Machine-learning estimates for real and hypothetical materials (not first-principles results):

ML-DFT (r2SCAN) run on Cu2Ge (Fm-3m) finished: bulk modulus K = 117 GPa